Surrogate-model predictions

surrogate r²SCAN+rVV10 run on Fm-3m Ag(100) with a Fm-3m Pt(100) overlayer finished: interfacial work of separation = 3.7 J m-2
surrogate r²SCAN+rVV10 run on I-42m Zr3GeO8(001) with a P4/mbm RbAlF4(001) overlayer finished: interfacial work of separation = 0.2 J m-2
surrogate r²SCAN+rVV10 run on R-3m B6As(10-11) with an Im-3m Mo(100) overlayer (remark: this method failed a lab check: work of separation) finished: interfacial work of separation = 4 J m-2
surrogate r²SCAN+rVV10 run on P-4m2 Si3Ge(110) [diamond structure (100)] with a Fm-3m YB12(110) overlayer (remark: this method failed a lab check: work of separation) finished: interfacial work of separation = 2.5 J m-2
surrogate r²SCAN+rVV10 run on R-3m PdCoO2(01-12) with an I4/mmm ZrH2(112) overlayer finished: interfacial work of separation = 2.7 J m-2
surrogate r²SCAN+rVV10 run on R-3 NaBiO3(0001) with a Pbcm PbO(100) overlayer finished: interfacial work of separation = 0.4 J m-2
surrogate r²SCAN+rVV10 run on C2/c Al2Ge2O7(110) with a Pm-3m LaPd3(110) overlayer (remark: this method failed a lab check: work of separation) finished: interfacial work of separation = 2.6 J m-2
surrogate r²SCAN+rVV10 run on P63/mmc Hf3Al3C5(0001) on I41/amd Sn(101) finished: interfacial work of separation = 2.2 J m-2
surrogate r²SCAN+rVV10 run on P-3m1 La2O3(01-11) with a P6_3/mmc Ti(10-10) overlayer (remark: this method failed a lab check: work of separation) finished: interfacial work of separation = 2 J m-2
surrogate r²SCAN+rVV10 run on Al(001) on molybdenum disilicide-type MoSi2(110) (remark: this method has passed no lab check, and failed one on pairs that react) finished: interfacial work of separation = 2.6 J m-2
surrogate r²SCAN+rVV10 run on Im-3m W(110) with a Fm-3m Ag(111) overlayer finished: interfacial work of separation = 3.1 J m-2
surrogate r²SCAN+rVV10 run on Fm-3m Ir(111) with a P6_222 NbGe2(0001) overlayer finished: interfacial work of separation = 4.4 J m-2
surrogate r²SCAN+rVV10 run on P4/mmm TiAl(110) on Pm-3m Ni3Ge(100) finished: interfacial work of separation = 5.1 J m-2
surrogate r²SCAN+rVV10 run on Pb(001) on Ca-terminated orthorhombic perovskite-type CaSnO3(010) (remark: this method failed a lab check: a work of adhesion's change between two substrates) finished: interfacial work of separation = 0.4 J m-2
surrogate r²SCAN+rVV10 run on Fm-3m RbI(110) with a Pm-3m TiIr3(110) overlayer (remark: this method failed a lab check: work of separation) finished: interfacial work of separation = 0.6 J m-2
surrogate r²SCAN+rVV10 run on Pm-3m VTc(110) on P42/mnm MoO2(101) finished: interfacial work of separation = 3.3 J m-2
surrogate r²SCAN+rVV10 run on Pm-3m Ca3SnO(110) with a Fm-3m Rb2SnCl6(100) overlayer finished: interfacial work of separation = 1.5 J m-2
surrogate r²SCAN+rVV10 run on Cc BiScO3(010) with a Fm-3m Pt(100) overlayer (remark: this method failed a lab check: work of separation) finished: interfacial work of separation = 1.8 J m-2
surrogate r²SCAN+rVV10 run on P4/mmm K2PtCl4(201) with a Pnma Ni2Si(100) overlayer (remark: this method failed a lab check: work of separation) finished: interfacial work of separation = 0.6 J m-2
surrogate r²SCAN+rVV10 run on P2_12_12_1 GeF2(100) with a Fm-3m Pt(100) overlayer (remark: this method failed a lab check: work of separation) finished: interfacial work of separation = 1.1 J m-2
surrogate r²SCAN+rVV10 run on Imma BaAg2(011) with a Fm-3m Rh(111) overlayer finished: interfacial work of separation = 2.4 J m-2
surrogate r²SCAN+rVV10 run on P6_3/mmc K3As(0001) with a Cmcm Hf3AlN(001) overlayer (remark: this method failed a lab check: work of separation) finished: interfacial work of separation = 1.2 J m-2
surrogate r²SCAN+rVV10 run on Pm-3m YZn(110) on Fm-3m SrF2(111) (remark: this method failed a lab check: work of separation) finished: interfacial work of separation = 0.8 J m-2
surrogate r²SCAN+rVV10 run on I4/mmm WSi2(001) on I4/m Nb5Te4(100) finished: interfacial work of separation = 0.9 J m-2